# Properties predicted by machine learning for known or invented materials (not simulated directly)

ML-r2SCAN+rVV10 gives monolayer PtS2 on Ru(11-20) a rigid work of separation of 4.72 J m⁻².
ML-r2SCAN gives the crystalline Pt3Nb/amorphous ZrO2 interface (remark: a learned potential made the glass) an unrelaxed work of adhesion of 3.10 J m⁻².
ML-HSE06 predicts that FGa3O5 [Pmn21] has a high-frequency dielectric constant of 3.54.
ML-r2SCAN+U predicts that Ac2Cr2F15LiMn3 [C2/c] (remark: without LO-TO splitting) has a highest optical phonon frequency at Γ of 517 1/cm.
ML-r2SCAN gives S19Sc12Te3Y2 [C2/m] an average LTC at 300 K excluding isotope scattering, from r2SCAN Boltzmann transport calculations of 2.81 W/m-K.
ML-HSE06+SOC predicts that the Ga0.875Al0.125As–Sn0.0625Si0.9375 heterointerface (substrate: Si0.25Ge0.75(001)) (remark: this method failed a lab check) has a valence band offset of Al0.125Ga0.875As with respect to Si0.9375Sn0.0625 of 0.00 eV.
ML-r2SCAN predicts that Al5LaNi2 [Immm] has a Drude plasma energy ħΩ_p of 4.83 eV.
ML-HSE06 predicts that a (0001)-oriented surface of O8P2RbTa [P-3] (from the bulk band edges) has an E_vac − E_VBM of 6.94 eV.